# Values estimated by a neural network for materials that may not exist

With ML-r2SCAN, we obtain for a-Cr0.62Sb0.17B0.21 (remark: a learned potential made the glass) a density of 6.43 g/cc. With ML-r2SCAN+rVV10, we obtain for melt-quenched amorphous SiAlOxNy (Si:Al = 75:25, O:N = 60:40) (remark: a learned potential made the glass) a density of 2.79 g/cc.